Estimates, from a fitted model

Columns: ML-estimated thermal conductivity λ [W/(m K)]; ML-estimated coefficient of thermal expansion [10⁻⁶/K]; ML-estimated Debye temperature [K]; ML-estimated enthalpy of formation from the elements [eV/at.]
BeGeLi2Se4 4.29 10.8 280 -0.90
Mn0.97Fe0.02Ca0.0005Mg0.0045CO3 4.57 12.6 520 -1.84
AlKS2 2.34 22.3 260 -1.56
Yb0.05Al0.95BO3 15.4 5.6 870 -3.10
LiGdSe2 1.81 17.5 240 -1.88
AsTe5 8.8 19.9 150 -0.01
MgSiN0.4Li1.6Yb0.02O0.03 5.6 18.8 540 -0.39
arsenic(V) chloride 1.33 32.3 150 -0.59
Sc0.44Dy1.56Si2O7 3.37 3.5 530 -3.57
NbGeOs 6.6 7.9 300 -0.39
CuSe2Zr 1.54 13.1 230 -1.07
Sc0.98Yb0.02BO3 20.5 4.6 710 -3.37
CdKP 3.48 22.6 260 -0.48
BiKTe2 0.78 22.7 170 -0.61
Cl6CoFe3I3Rb 0.86 22.9 160 -1.06
BiCu3Se3 0.483 15.1 170 -0.25
Ir3O8 48.8 5.7 430 -0.68
F3RbSr 2.37 22.0 290 -3.67
Nd1.8Y0.2O3 2.81 9.8 380 -3.74
Ba0.19Sr0.81GeSe3 0.66 14.1 200 -1.16
gallium(II) oxide 20.1 7.7 370 -1.99
Au2O9S2 4.54 22.3 200 -0.90
Cd0.88Mn0.12Se 2.66 4.9 180 -0.72
cubic lanthanum gallium garnet (Ia-3d) 6.1 8.1 490 -2.87
LaLiTe2 1.35 18.2 200 -1.54
Li6Sb4S9 1.45 20.6 260 -0.87
In2Ni3O12Ti3 3.64 9.1 530 -2.33
Na3TaCd2O6 2.19 15.2 390 -2.13
LiY0.46Lu0.54F4 4.16 13.1 390 -4.04
Na2H8Fe2C4Cl2O13 1.52 18.7 370 -1.32
LaB1.827O4.263 4.83 8.8 530 -3.23
B3Ca4ErSe10 1.03 12.4 230 -1.33